Values estimated by a neural network for possibly hypothetical materials.

Calculations on lead scandium fluoride (PbScF7) in Imma, no. 74 with ML-r2SCAN+rVV10 yield an elastic shear modulus of 26.8 GPa. Calculations on a B-on-S substitution in Si12SnOs2Pt3S6 in C2/c, no. 15 with ML-HSE06 hybrid DFT (remark: further charges may be stable) yield an acceptor ionization energy (0/-) of 0.05 eV. With ML-r2SCAN+rVV10, we obtain for C14H10ZnN12Sb2 in P21/c, no. 14 an electron band mass of 5.6 m0. Calculations on Li6PSe5I in P-3m1 with ML-HSE06 hybrid DFT yield an estimated energy band gap of 1.89 eV. With ML-r2SCAN meta-GGA, we obtain for the (0001) surface of Ho2Fe17C3 in R-3m a work function Φ of 4.03 eV. Calculations on Cs3Gd(PO4)2 in P21/m with ML-HSE06 hybrid DFT yield an ε_inf of 2.74. With ML-r2SCAN meta-GGA, we obtain for Y and In on each other's sites in YInN2 in Pmn21 (charge: 0) an energy required to interchange two atoms on nearby lattice sites of 0.52 eV. Calculations on the (110) facet of Ca4Rh3In intermetallic in Im-3m, no. 229 with ML-r2SCAN meta-GGA yield a surface energy of 0.85 J m-2. Calculations on the interface of YAl0.5In0.5O3 with lanthanum gallate (substrate: LaAl0.75In0.25O3(001)) with an ML model of a dielectric-dependent hybrid + spin-orbit coupling (remark: this method failed a lab check) yield a valence-band edge of YAl0.5In0.5O3 above that of LaGaO3 of -0.14 eV. Calculations on scandium rhodium fluoride (ScRhF6) in R-3, no. 148 with ML-r2SCAN meta-GGA yield a hole effective mass m_p* of 11.6 m0. Calculations on Ni6Cu2Tl2Na2S3O21 in I-4, no. 82 with ML-r2SCAN+U yield a B_0 of 114 GPa. With ML-r2SCAN meta-GGA, we obtain for the (221) facet of Cu5Ir3 intermetallic in C2/c, no. 15 a work function Φ of 5.10 eV. With ML-r2SCAN meta-GGA, we obtain for a film of AlIr on alumina (remark: a learned potential made the glass; this method failed a lab check) an effective work function of the metal on the dielectric of 4.17 eV. With ML-r2SCAN meta-GGA, we obtain for SrGa2ThO6 in C2/c a hole effective mass m_p* of 3.4 m0. Calculations on LiTi8TlNi12 intermetallic in Pmn21, no. 31 with ML-r2SCAN meta-GGA yield a B_0 of 154 GPa. With ML-r2SCAN meta-GGA, we obtain for the (110) facet of Pt in Fm-3m, no. 225 a work function Φ of 5.46 eV.